Surrogate-model predictions

estimated HSE06 run on rutile SnO2 (space group P42/mnm), 1NN complex of C substituting for O with the V_O defect finished: stabilization energy of the pair in C_O(+6) + v_O(+2) → C_O–v_O(+8) = -2.96 eV